Within ML-r2SCAN+rVV10, K8Rb12Ag5Sn5P15 [C2/c, No. 15] is found to have a r2SCAN-BTE orientationally averaged lattice thermal conductivity at 300 K in the isotopically pure limit of 0.43 W/(m K).

Si0.5La0.31Mg0.19O1.655 glass was studied in ML-r2SCAN+rVV10 (remark: a learned potential made the glass), where its ΔE_form equals -3.28 eV per atom.

Within ML-r²SCAN, Y3NiPd2 [P21/m, No. 11] is found to have an intraband plasma frequency of 3.26 eV.

Within ML-r2SCAN+rVV10 with HSE06 band edges, a Li2ZrF6(10-10) (P-31m)/RbTmO2(0001) (R-3m) heterostructure, lattice match 4 (remark: 4f levels left out) is found to have a VBO (Li2ZrF6 − RbTmO2) of -6.81 eV.

Within ML-r2SCANh, YPaSe4 [R-3m, No. 166] is found to have a static relative permittivity of 23.1.

Within ML-r²SCAN, the a-SiO2/a-HfO2 heterostructure with a ternary oxide interlayer of 75 cation% Y and 25 cation% Ce (remark: a learned potential made the glass; this method failed a lab check; the HfO2 is largely crystalline) is found to have a change in threshold voltage of -0.442 V.

Within ML-r²SCAN, the (130) face of Pt2AlO6 [Cmmm, No. 65] is found to have a vacuum work function of 6.71 eV.

The (001) surface of K3YBi2Se6 [C2/m] (from the bulk band edges) was studied in ML-r2SCAN+rVV10, where its ionization energy equals 3.11 eV.